Machine-learning estimates, not calculations

Cmcm NbB(001) on P3121 Se(10-10); ML-r2SCAN+rVV10 (remark: this method failed a lab check: work of separation); work of separation per unit area: 2.96 J m-2